Surrogate-model predictions

[surrogate HSE06] β-Ga2O3, complex of hafnium at a gallium site and a nickel atom at an interstitial site (remark: shallow levels aren't counted): position of the +3/+2 level above the VBM = 2.04 eV
[ML-predicted HSE06] 2H-AlN, Ga on Al's site next to interstitial Na (remark: shallow levels aren't counted): energy of the +1/-1 transition above the valence band top = 5.26 eV